Surrogate-model predictions

formula & symmetry & system & theory & migration barrier [eV] \\
\hline
SrTiO3 (strontium titanium trioxide) & I4/mcm & H_i diffusion, tetragonal, singly negative & ML-predicted r2SCAN meta-GGA & 0.86 \\
In2O3 (diindium trioxide) & Ia-3 & W_i diffusion, bixbyite, doubly positive & ML-predicted r2SCAN meta-GGA & 1.83 \\
Al2O3 & C2/m & P migration by the interstitial mechanism, θ-phase, charge +1 & ML-r2SCAN meta-GGA & 0.74 \\
InP (indium monophosphide) & F-43m & diffusion of the Mo_In-V_In complex, zinc-blende, net charge 0 & ML-predicted r2SCAN meta-GGA & 2.03 \\
Ga2O3 & C2/m & Mn migration by the interstitial mechanism, β-phase, charge +1 & estimated r2SCAN meta-GGA & 0.32 \\
ordered Hf0.5Zr0.5O2 & Pc & P_i diffusion, ordered ferroelectric, triply positive & surrogate r2SCAN meta-GGA & 1.5 \\
BAs (boron monoarsenide) & F-43m & Cr_i diffusion, zinc-blende, singly positive & estimated r2SCAN meta-GGA & 2.06 \\
CdTe & F-43m & Pt migration by the interstitial mechanism, zinc-blende, charge +1 & estimated HSE06 hybrid DFT & 0.44 \\
SiC & F-43m & Ta migration by the vacancy mechanism, 3C, on Si's site, paired with a vacancy of Si, charge -1 & estimated r2SCAN meta-GGA & 4.2 \\
NiSi2 (nickel disilicide) & Fm-3m & diffusion of the Mo_Si-V_Si complex, fluorite-type & ML-r2SCAN meta-GGA & 1.92 \\
ZnO & P63mc & Cu migration by the interstitial mechanism, wurtzite, charge +2 & ML-estimated HSE06 hybrid DFT & 0.55 \\
AlAs (aluminium arsenide) & F-43m & diffusion of the C_As-V_As complex, zinc-blende, net charge 0 & ML-predicted r2SCAN meta-GGA & 2.54 \\
HfO2 (hafnium(IV) oxide) & Pca2_1 & diffusion of the P_O-V_O complex, polar orthorhombic, singly negative & surrogate r2SCAN meta-GGA & 2.78 \\
ZnSe (zinc monoselenide) & F-43m & S_i diffusion, zinc-blende, singly positive & ML-predicted r2SCAN meta-GGA & 0.77 \\
GeO2 (germanium(IV) oxide) & P4_2/mnm & diffusion of the Ga_O-V_O complex, rutile, singly positive & ML-estimated r2SCAN meta-GGA & 3.11 \\
TaC & Fm-3m & Cr migration by the vacancy mechanism, rock-salt, on Ta's site, paired with a vacancy of Ta & ML-predicted r2SCAN meta-GGA & 4.81 \\